Estimated by a model fitted to DFT

Task: estimate the ML-HSE06 result for the S-Cu pair (S_P–Cuᵢ) in ZB InP.
Answer: association energy (isolated defects minus complex) for neutral defects -0.28 eV

Q: What does ML-estimated HSE06 give for B on Ga's site next to Re on Ga's site in wurtzite GaN (P63mc)?
A: The association energy (isolated defects minus complex) for B_Ga (q = 0) + Re_Ga (q = 0) ⇌ (B_Ga–Re_Ga) (q = 0) is 0.26 eV.

Q: What does estimated HSE06 give for the Nb-Fe pair (Nb_Al–Feᵢ) in alpha-Al₂O₃?
A: The association energy (isolated defects minus complex) for p-type limit, E_F = E_v is -1.96 eV.

Task: estimate the ML-HSE06 result for the Nb-Zr pair (Nb_Hf–Zr_Hf) in monoclinic HfO₂ (remark: shallow levels aren't counted).
Answer: ε(0/+) − E_v 3.75 eV

Task: estimate the ML-HSE06 result for the B-K pair (B_Si–Kᵢ) in 4H-SiC.
Answer: association energy (isolated defects minus complex) for B_Si (q = -1) + Kᵢ (q = +1) ⇌ (B_Si–Kᵢ) (q = 0) 0.94 eV

Q: What does ML-predicted HSE06 give for In on Zr's site next to interstitial Cu in monoclinic ZrO2 (P21/c)?
A: The association energy (isolated defects minus complex) for In_Zr (q = -1) + Cuᵢ (q = -1) ⇌ (In_Zr–Cuᵢ) (q = -2) is 0.14 eV.

Task: estimate the ML-predicted HSE06 result for the Al-N pair (Al_Si–N_O) in low quartz (SiO₂).
Answer: association energy (isolated defects minus complex) for Al_Si (q = -1) + N_O (q = -1) ⇌ (Al_Si–N_O) (q = -2) -1.78 eV

Q: What does surrogate HSE06 give for the Ba-C pair (Ba_Mo–C_S) in molybdenite (MoS₂) (P6₃/mmc, hexagonal) (remark: shallow levels aren't counted)?
A: The E_c − ε(2-/-) is 0.42 eV.

Q: What does ML-predicted r2SCAN give for Fe diffusing interstitially in HfSiO₄ (I4₁/amd, tetragonal) (zircon-type, doubly positive)?
A: The migration barrier is 0.55 eV.

Q: What does surrogate r2SCAN give for Ti diffusing interstitially in AlN (P6₃mc, hexagonal) (wurtzite, net charge +4)?
A: The migration barrier is 2.23 eV.

Q: What does surrogate r2SCAN give for Zr diffusing interstitially in LiTaO₃ (R3c, rhombohedral) (rhombohedral, net charge +4)?
A: The migration barrier is 3.5 eV.

Q: What does surrogate HSE06 give for the Al-vacancy pair (Al_Ga–V_Ga) in zincblende GaAs (F4̄3m, cubic)?
A: The association energy (isolated defects minus complex) for Al_Ga (q = 0) + V_Ga (q = -3) ⇌ (Al_Ga–V_Ga) (q = -3) is 0.03 eV.